compound & space group & system & functional & remark & result \\
\hline
La3AlO6 & R-3 & Al on La's site & ML-r²SCAN with HSE06 band edges & further charges may be stable & donor level (+/0) above E$_{v}$ 1.18 eV \\
orthorhombic VCoP$_{2}$ & Pmc2$_{1}$ & interchange of one V atom and one Co atom, charge: 0 & ML-DFT (r2SCAN) & - & defect formation energy E$_{form}$ of a closely spaced antisite pair 1.16 eV \\
monoclinic Ir$_{2}$PtO$_{8}$ & P2$_{1}$/c & - & ML-DFT (r2SCAN) & - & plasma energy ħω_p 1.58 eV \\
trigonal Al$_{2}$GeTe$_{2}$ & P3m1 & at 300 kelvin & ML-r²SCAN+rVV10 & - & isotopically pure κ$_{ph}$ 15.2 W/m-K \\
junction between In$_{0.75}$Al$_{0.25}$As$_{0.3125}$P$_{0.125}$Sb$_{0.5625}$ and Hg$_{0.375}$Cd$_{0.625}$Se$_{0.5625}$Te$_{0.4375}$, coherently strained to (001)-oriented CdTe & - & - & ML-HSE06 with spin–orbit coupling & this method failed a lab check & conduction band lineup (Hg$_{0.375}$Cd$_{0.625}$Se$_{0.5625}$Te$_{0.4375}$ measured from In$_{0.75}$Al$_{0.25}$As$_{0.3125}$P$_{0.125}$Sb$_{0.5625}$) -0.30 eV \\
LiZnTlF6 & P-31c & - & ML-DFT (r2SCAN) & - & static dielectric constant κ 9.0 \\
CdCaI4 & P-43n & (110) surface & ML-DFT (r2SCAN) & - & ionization energy 6.78 eV \\
triclinic Ca$_{4}$SiN$_{4}$ & P$\bar{1}$ & - & ML-hybrid DFT (HSE06) & - & estimated VBM–CBM gap 2.42 eV \\
Ag(111)/MgF$_{2}$(100) (rutile type) interface & - & - & ML-r²SCAN+rVV10 & this method failed a lab check & work of separation 0.32 J m⁻² \\
triclinic NiVF$_{6}$ & P$\bar{1}$ & - & ML-hybrid DFT (HSE06) & - & ion-clamped dielectric constant 2.63 \\
orthorhombic LiSrLaO$_{3}$ & Pnma & - & ML-DFT (r2SCAN) & - & hole eff. mass 3.08 m₀ \\
Ga23Sb12Au23 & Fm-3m & (110) surface & ML-DFT (r2SCAN) & - & surface energy 0.60 J m⁻² \\